Machine-learning estimates, not calculations

With surrogate r2SCAN+rVV10, we obtain for a L12 CuAu<sub>3</sub>(111)/orthorhombic MgTi<sub>2</sub>O<sub>5</sub>(001) junction (remark: this method failed a lab check: work of separation) a separation work of 0.82 J m⁻².
With surrogate r2SCAN+rVV10, we obtain for a hexagonal NbSi<sub>2</sub>(0001)/rhombohedral Y<sub>2</sub>C(0001) junction a separation work of 2.89 J m⁻².
Calculations on a rhombohedral Bi(0001)/CsCl-type NdHg(100) junction with surrogate r2SCAN+rVV10 yield a separation work of 1.7 J m⁻².
With surrogate r2SCAN+rVV10, we obtain for a tetragonal WSi<sub>2</sub>(101)/hexagonal YCu<sub>5</sub>(10-10) junction a separation work of 3.22 J m⁻².
Calculations on a tetragonal La<sub>2</sub>O<sub>2</sub>Te(101)/orthorhombic La<sub>4</sub>O<sub>4</sub>Se<sub>3</sub>(100) junction with surrogate r2SCAN+rVV10 yield a separation work of 0.93 J m⁻².
With surrogate r2SCAN+rVV10, we obtain for an orthorhombic Fe<sub>3</sub>C(110)/rhombohedral KSmS<sub>2</sub>(10-14) junction (remark: this method failed a lab check: work of separation) a separation work of 1.46 J m⁻².
With surrogate r2SCAN+rVV10, we obtain for Al(111) on WO2(111) (tugarinovite structure) (remark: this method has passed no lab check, and failed one on pairs that react) an ideal work of separation (W<sub>sep</sub>) of 2.13 J m⁻².
Calculations on Pnma Ru2Si(001) on Cmcm BaPd(111) with surrogate r2SCAN+rVV10 yield a separation work of 2.23 J m⁻².
With surrogate r2SCAN+rVV10, we obtain for a fcc Cu(100)/orthorhombic Y<sub>3</sub>Ge<sub>5</sub>(010) junction a separation work of 2.2 J m⁻².
Calculations on F-43m ScNiSb(110) on R-3 Ba2BiSbO6(10-14) with surrogate r2SCAN+rVV10 yield a separation work of 1.93 J m⁻².
With surrogate r2SCAN+rVV10, we obtain for a tetragonal CuGaSe<sub>2</sub>(101)/rhombohedral CuAlO<sub>2</sub>(01-12) junction a separation work of 0.76 J m⁻².
With surrogate r2SCAN+rVV10, we obtain for a hexagonal Cd(10-10)/hexagonal NbN(10-11) junction a separation work of 2.56 J m⁻².
With surrogate r2SCAN+rVV10, we obtain for Fm-3m ZrB12(100) on Fd-3m YPt2(100) a separation work of 3.76 J m⁻².
Calculations on an orthorhombic SrNbO<sub>3</sub>(010)/cubic BaZrO<sub>3</sub>(110) junction with surrogate r2SCAN+rVV10 (remark: this method failed a lab check: work of separation) yield a separation work of 1.69 J m⁻².
Calculations on P-3m1 PdTe2(0001) on P63/mmc K3Bi(0001) with surrogate r2SCAN+rVV10 (remark: this method failed a lab check: work of separation) yield a separation work of 0.59 J m⁻².
With surrogate r2SCAN+rVV10, we obtain for Fd-3m MgCu2(111) on Pnma Sr2Si(001) (remark: this method failed a lab check: work of separation) a separation work of 2.15 J m⁻².